Values estimated by a neural network for possibly hypothetical materials (not simulated directly):

ML-r2SCAN+rVV10 run on Al₂O₅SiTe₂Tl₄ in P1̄, #2 finished: Young's modulus = 28.6 GPa
ML-r2SCAN+rVV10 run on Fr2Tl11H9Br10 in Pnnm finished: Young's modulus = 17.8 GPa
ML-r2SCAN+rVV10 run on Cs₂F₂GdH₄Na in I4/mmm, #139 finished: Young's modulus = 38.9 GPa
ML-r2SCAN+U run on MoO₃P in P2₁/c, #14 finished: Young's modulus = 85 GPa
ML-DFT (r2SCAN) run on Al₈N₄P₆VZr₆ in Fm3̄m, #225 finished: Young's modulus = 242 GPa
ML-DFT (r2SCAN) run on As₃Co₂GaMn in R3m, #160 finished: Young's modulus = 120 GPa
ML-DFT (PBEsol) run on La3Pd2 in R-3 finished: Young's modulus = 28.4 GPa
ML-r2SCAN+rVV10 run on C₁₀H₇N₅O₂ in Cc, #9 finished: Young's modulus = 16.1 GPa